Predictions of a model fitted to DFT for real and hypothetical materials:

Within ML-r2SCAN+rVV10 with HSE06 band edges, the Ga(010)/La₂SiO₅(1̄01) (X1 oxyorthosilicate type) interface is found to have a Schottky barrier Φn of 2.64 eV.

Within ML-r2SCAN+rVV10 with HSE06 band edges, the Rh(001)/Ta₂O₅(110) (B-type pentoxide type) interface is found to have a Schottky barrier Φn of 2.04 eV.

Within ML-r2SCAN+rVV10 with HSE06 band edges, the Mo(110)/ZnF₂(100) (rutile type) interface is found to have a Schottky barrier Φn of 1.54 eV.

the Au(111)/CaO(001) (rock salt type) interface was studied in ML-r2SCAN+rVV10 with HSE06 band edges, where its Schottky barrier Φn equals 3.63 eV.

Within ML-r2SCAN+rVV10 with HSE06 band edges, the Re(0001)/Li₃PO₄(010) (lithiophosphate type) interface is found to have a Schottky barrier Φn of 4.08 eV.

the CuZn(110)/Li₂O(110) (antifluorite type) interface was studied in ML-r2SCAN+rVV10 with HSE06 band edges, where its Schottky barrier Φn equals 3.58 eV.

the Al₃Sc(111)/NaCl(110) (rock salt type) interface was studied in ML-r2SCAN+rVV10 with HSE06 band edges, where its Schottky barrier Φn equals 2.40 eV.

the Ir(001)/Li₂O(110) (antifluorite type) interface was studied in ML-r2SCAN+rVV10 with HSE06 band edges, where its Schottky barrier Φn equals 3.75 eV.

the CuAu(101)/MgAl₂O₄(001) (spinel type) interface was studied in ML-r2SCAN+rVV10 with HSE06 band edges, where its Schottky barrier Φn equals 3.62 eV.

Within ML-r2SCAN+rVV10 with HSE06 band edges, Fe(110) on LaOBr(001) (matlockite structure) is found to have a Schottky barrier Φn of 1.29 eV.

CuAu(101) on SnO2-ended BaSnO3(001) (cubic perovskite structure) was studied in ML-r2SCAN+rVV10 with HSE06 band edges, where its Schottky barrier Φn equals 0.27 eV.

Within ML-r2SCAN+rVV10 with HSE06 band edges, the Re(0001)/ZnO(112̄0) (wurtzite type) interface is found to have a Schottky barrier Φn of -0.01 eV.

Within ML-r2SCAN+rVV10 with HSE06 band edges, Ni(111) on MgTiO3(10−14) (ilmenite structure) is found to have a Schottky barrier Φn of 1.27 eV.

the Na(110)/CeO₂(111) (fluorite type) interface was studied in ML-r2SCAN+rVV10 with HSE06 band edges, where its Schottky barrier Φn equals 0.66 eV.

Within ML-r2SCAN+rVV10 with HSE06 band edges, CuZn(110) on Li3PO4(010) (lithiophosphate structure) is found to have a Schottky barrier Φn of 4.50 eV.

Within ML-r2SCAN+rVV10 with HSE06 band edges, the Na(110)/MgF₂(110) (rutile type) interface is found to have a Schottky barrier Φn of 1.47 eV.

Within ML-r2SCAN+rVV10 with HSE06 band edges, the TiN(001)/SrO-terminated SrTiO₃(001) (cubic perovskite type) interface is found to have a Schottky barrier Φn of 0.08 eV.

the Ba(110)/YF₃(010) (β-YF3 type) interface was studied in ML-r2SCAN+rVV10 with HSE06 band edges, where its Schottky barrier Φn equals 1.95 eV.

Cd(0001) on KCl(001) (rock salt structure) was studied in ML-r2SCAN+rVV10 with HSE06 band edges, where its Schottky barrier Φn equals 2.77 eV.

Within ML-r2SCAN+rVV10 with HSE06 band edges, the W(110)/WO₃(010) (monoclinic tungsten trioxide type) interface is found to have a Schottky barrier Φn of -0.15 eV.

the CuPd(110)/Al-terminated LiAlO₂(101) (γ-LiAlO2 type) interface was studied in ML-r2SCAN+rVV10 with HSE06 band edges, where its Schottky barrier Φn equals 3.56 eV.

Within ML-r2SCAN+rVV10 with HSE06 band edges, the Sr(111)/LiF(001) (rock salt type) interface is found to have a Schottky barrier Φn of 4.25 eV.

Within ML-r2SCAN+rVV10 with HSE06 band edges, AgMg(110) on Al2O3(01−12) (corundum structure) is found to have a Schottky barrier Φn of 3.39 eV.